Estimates from a network trained on simulations (not calculations).

Au₂GeS₃ in Cmc2₁ was studied in ML-HSE06 hybrid DFT, where its predicted bandgap equals 1.86 eV.
Within ML-HSE06 hybrid DFT, Ba₂O₆Ge in P3̄m1 is found to have a predicted bandgap of 4.12 eV.
Ag₂CoNi in Fm3̄m was studied in ML-HSE06 hybrid DFT, where its predicted bandgap equals 0.00 eV.
ScTaCo2Bi2 in Pmn21 was studied in ML-DD-r²SCANH, where its predicted bandgap equals 0.94 eV.
Within ML-HSE06 hybrid DFT, AsN₃ in P321 is found to have a predicted bandgap of 3.31 eV.
Mn₃Ga₂O₆ in C2/m was studied in ML-HSE06 hybrid DFT, where its predicted bandgap equals 2.40 eV.
Within ML-HSE06 hybrid DFT, CsAs in P2₁/c is found to have a predicted bandgap of 1.29 eV.
Within ML-HSE06 hybrid DFT, CuTiTeSe in R3̄m is found to have a predicted bandgap of 0.29 eV.
CsMgSnSCl₅ in P3m1 was studied in ML-HSE06 hybrid DFT, where its predicted bandgap equals 3.31 eV.
Within ML-HSE06 hybrid DFT, BaCo₂Ge₂ in Fddd is found to have a predicted bandgap of 0.00 eV.
Within ML-HSE06 hybrid DFT, Ba₃P₂S₈ in P3̄m1 is found to have a predicted bandgap of 2.82 eV.
Within an ML model of an optimally tuned hybrid with spin-orbit coupling, FrPb2Cl5 in I4/mcm is found to have a predicted bandgap of 5.15 eV.
Zn₂(TeO₃)Br₂ in Pccn was studied in ML-HSE06 hybrid DFT, where its predicted bandgap equals 4.76 eV.
BaCa3Ti4O12 in I4mm was studied in ML-PBE0, where its predicted bandgap equals 4.37 eV.
Zn₃MoN₄ in Pna2₁ was studied in ML-HSE06 hybrid DFT, where its predicted bandgap equals 3.27 eV.
Within ML-HSE06 hybrid DFT, Ba₂BiAlO₆ in Fm3̄m is found to have a predicted bandgap of 1.09 eV.